Estimates for ideal, clean interfaces

{"formula": "Hf(0001)/TaNi₃(001) interface", "xc": "estimated r²SCAN+rVV10", "ideal work of separation (W_sep) [J m⁻²]": 4.8}
{"formula": "NdTe(100)/PbS(100) interface", "xc": "estimated r²SCAN+rVV10", "remark": "this method failed a lab check: work of separation", "ideal work of separation (W_sep) [J m⁻²]": 0.7}
{"formula": "Ru₂Si(100)/Ni₃C(11-23) interface", "xc": "estimated r²SCAN+rVV10", "ideal work of separation (W_sep) [J m⁻²]": 4.5}
{"formula": "NbGa₃(101)/DyCl₃(001) interface", "xc": "estimated r²SCAN+rVV10", "remark": "this method failed a lab check: work of separation", "ideal work of separation (W_sep) [J m⁻²]": 0.6}
{"formula": "ScGe₂(010)/SrRuO₃(010) interface", "xc": "estimated r²SCAN+rVV10", "ideal work of separation (W_sep) [J m⁻²]": 4.9}
{"formula": "HoS(100)/TaN(10-11) [P-62m] interface", "xc": "estimated r²SCAN+rVV10", "ideal work of separation (W_sep) [J m⁻²]": 1.9}
{"formula": "CoGe(001)/Ti₂AlN(0001) interface", "xc": "estimated r²SCAN+rVV10", "ideal work of separation (W_sep) [J m⁻²]": 4.6}
{"formula": "NbB(010)/Ni₂Ge(100) interface", "xc": "estimated r²SCAN+rVV10", "ideal work of separation (W_sep) [J m⁻²]": 4.1}
{"formula": "HfMo₂(111)/CdBr₂(0001) interface", "xc": "estimated r²SCAN+rVV10", "remark": "this method failed a lab check: work of separation", "ideal work of separation (W_sep) [J m⁻²]": 0.8}
{"formula": "NbPd₃(001)/CuGaS₂(110) interface", "xc": "estimated r²SCAN+rVV10", "remark": "this method failed a lab check: work of separation", "ideal work of separation (W_sep) [J m⁻²]": 2.3}
{"formula": "CaSe(100)/BaHI(001) interface", "xc": "estimated r²SCAN+rVV10", "ideal work of separation (W_sep) [J m⁻²]": 0.2}
{"formula": "Pd(110)/TiSb₂(112) interface", "xc": "estimated r²SCAN+rVV10", "ideal work of separation (W_sep) [J m⁻²]": 3.4}
{"formula": "Co₂MnGa(110)/Ba₃As₂O₈(0001) interface", "xc": "estimated r²SCAN+rVV10", "remark": "this method failed a lab check: work of separation", "ideal work of separation (W_sep) [J m⁻²]": 0.4}
{"formula": "Mg(10-10)/LiBr(100) interface", "xc": "estimated r²SCAN+rVV10", "remark": "this method failed a lab check: work of separation", "ideal work of separation (W_sep) [J m⁻²]": 0.2}
{"formula": "Mo₃B₂(201)/ZnSnAs₂(110) interface", "xc": "estimated r²SCAN+rVV10", "remark": "this method failed a lab check: work of separation", "ideal work of separation (W_sep) [J m⁻²]": 2.2}
{"formula": "hexagonal Co(0001)/KHoS₂(10-14) interface", "xc": "estimated r²SCAN+rVV10", "remark": "this method failed a lab check: work of separation", "ideal work of separation (W_sep) [J m⁻²]": 1.5}
{"formula": "Fm-3m Cu(110) on I4/mmm NbPd3(101)", "xc": "estimated r²SCAN+rVV10", "ideal work of separation (W_sep) [J m⁻²]": 4.4}
{"formula": "Ni₃P(110)/Dy(10-10) interface", "xc": "estimated r²SCAN+rVV10", "ideal work of separation (W_sep) [J m⁻²]": 3.3}
{"formula": "SrRuO₃(010)/Si₃Ge(110) [diamond structure (100)] interface", "xc": "estimated r²SCAN+rVV10", "remark": "this method failed a lab check: work of separation", "ideal work of separation (W_sep) [J m⁻²]": 2.9}
{"formula": "I4/mcm Fe2B(101) on I4/mcm Ta2Ni(101)", "xc": "estimated r²SCAN+rVV10", "ideal work of separation (W_sep) [J m⁻²]": 5.1}
{"formula": "interface between Bi(0001) and YB-terminated YB₂(11−21)", "xc": "estimated r²SCAN+rVV10", "remark": "this method has passed no lab check, and failed one on pairs that react", "separation work [J m⁻²]": 1}
{"formula": "Pm-3m RuAl(110) on I-42d CuGaS2(101)", "xc": "estimated r²SCAN+rVV10", "remark": "this method failed a lab check: work of separation", "ideal work of separation (W_sep) [J m⁻²]": 1.8}
{"formula": "interface between Re(0001) and KTaO₃(110)", "xc": "estimated r²SCAN+rVV10", "remark": "this method failed a lab check: a work of adhesion's change between two substrates", "separation work [J m⁻²]": 0.9}
{"formula": "Nb₅Ge₃(110)/Mn₂Au(001) interface", "xc": "estimated r²SCAN+rVV10", "ideal work of separation (W_sep) [J m⁻²]": 3.5}